Surrogate-model predictions

## P63/mmc Ru (10-10)/Fm-3m SrF2 (111)
estimated r2SCAN+rVV10 results
remark: this method failed a lab check: work of separation
work of separation: 0.7 J/m^2